1. Cd-doped Ti at 450 K: ML-DFT (r2SCAN) Gibbs free energy of grain boundary segregation -0.26 eV
2. Tc-doped Au at 650 K: ML-DFT (r2SCAN) Gibbs free energy of grain boundary segregation -0.10 eV
3. H-doped Mo at 750 K: ML-DFT (r2SCAN) Gibbs free energy of grain boundary segregation -0.82 eV
4. Tc-doped Cu at 850 K: ML-DFT (r2SCAN) Gibbs free energy of grain boundary segregation -0.29 eV
5. Rh-doped Pd at 650 K: ML-DFT (r2SCAN) Gibbs free energy of grain boundary segregation -0.11 eV
6. Ru-doped Ti at 900 K: ML-DFT (r2SCAN) Gibbs free energy of grain boundary segregation -0.53 eV
7. O in Al at 500 K: ML-DFT (r2SCAN) Gibbs free energy of grain boundary segregation -0.34 eV
8. Br-doped Cu at 800 K: ML-DFT (r2SCAN) Gibbs free energy of grain boundary segregation -1.10 eV
9. Ge-doped W at 850 K: ML-DFT (r2SCAN) Gibbs free energy of grain boundary segregation -1.48 eV
10. Re in Ti at 600 K: ML-DFT (r2SCAN) Gibbs free energy of grain boundary segregation -0.44 eV
11. Pd in Ta at 900 K: ML-DFT (r2SCAN) Gibbs free energy of grain boundary segregation -0.51 eV
12. Cr in Ni at 900 K: ML-DFT (r2SCAN) Gibbs free energy of grain boundary segregation -0.18 eV